Values estimated by a neural network for known or invented materials (not simulated directly)

When SiSe$_{3}$ in Pnma, No. 62 is calculated with ML-HSE06, the bandgap calculated with spin–orbit coupling (SOC) is 2.06 eV.
When Fr$_{3}$CeAc$_{3}$S$_{8}$ in R-3m, No. 166 is calculated with ML-r2SCAN+rVV10, the bandgap calculated with spin–orbit coupling (SOC) is 1.35 eV.